* Y4SrP5 (I4/mmm): ML-r2SCAN K_0 78 GPa
* trigonal Bi3CsZr2 (P-3m1): ML-r2SCAN K_0 34.4 GPa